Estimated by a model fitted to DFT

At the surrogate r2SCAN+rVV10 level, the TiIr3 (100)/Sb2AsS2 (20-1) interface (remark: this method failed a lab check: work of separation) shows a W_sep of 2.67 J m⁻². According to surrogate r2SCAN+rVV10, the PtSn (10-11)/hexagonal C (0001) interface has a W_sep of 0.53 J m⁻². According to surrogate r2SCAN+rVV10, the Ti2GaC (0001)/SrF2 (111) interface (remark: this method failed a lab check: work of separation) has a W_sep of 0.94 J m⁻². At the surrogate r2SCAN+rVV10 level, Fm-3m YSb(100) on Pm-3m HoHg(110) shows a W_sep of 1.43 J m⁻². At the surrogate r2SCAN+rVV10 level, the Zn (0001)/ScNiBi (110) interface (remark: this method failed a lab check: work of separation) shows a W_sep of 1.54 J m⁻². According to surrogate r2SCAN+rVV10, the trigonal SiO2 (10-11)/SrTe (100) interface has a W_sep of 1.42 J m⁻². According to surrogate r2SCAN+rVV10, the NdSb (100)/YbIn (111) interface has a W_sep of 1.29 J m⁻². According to surrogate r2SCAN+rVV10, the TiSi2 (010) (Cmcm)/Ca2Nb2O7 (110) interface (remark: this method failed a lab check: work of separation) has a W_sep of 1.85 J m⁻². According to surrogate r2SCAN+rVV10, the NbIr3 (111)/tetragonal PbTiO3 (100) interface (remark: this method failed a lab check: work of separation) has a W_sep of 2.02 J m⁻². At the surrogate r2SCAN+rVV10 level, Fm-3m NaBr(110) on F-43m ZrCoBi(110) shows a W_sep of 0.97 J m⁻². According to surrogate r2SCAN+rVV10, the ZrB2 (10-11)/NbSb2 (10-1) interface has a W_sep of 1.82 J m⁻². At the surrogate r2SCAN+rVV10 level, the HfB12 (100)/YNi2 (100) interface shows a W_sep of 5.24 J m⁻². At the surrogate r2SCAN+rVV10 level, the interface between Al3Sc (111) and LiF (110) (rock salt type) (remark: this method failed a lab check: a work of adhesion's change between two substrates) shows a W_sep of 0.62 J m⁻². At the surrogate r2SCAN+rVV10 level, the interface between La (111) and Mg-terminated MgB2 (0001) (aluminium diboride type) (remark: this method has passed no lab check, and failed one on pairs that react) shows a W_sep of 1.8 J m⁻². According to surrogate r2SCAN+rVV10, Im-3m Mo(110) on I41/amd Sn(101) has a W_sep of 3 J m⁻². At the surrogate r2SCAN+rVV10 level, P-6m2 TaN(10-10) on Immm RbO(001) (remark: this method failed a lab check: work of separation) shows a W_sep of 0.55 J m⁻².